Estimated by a model fitted to DFT

estimated r2SCAN+rVV10 gives Fm-3m NdTe(100) on Fm-3m LaMg3(111) a work of interfacial separation of 1.13 J/m².